Estimated by a model fitted to DFT

ML-estimated r²SCAN+rVV10 gives a Fddd TiSi2(010)/R3m NiS(10-11) junction an ideal work of separation of 2.49 J/m².